Machine-learning estimates, not calculations

* Fm3̄m BaF₂(111)/P3̄m1 Ba₃MgNb₂O₉(0001) interface: estimated r²SCAN+rVV10 work of separation 0.8 J/m²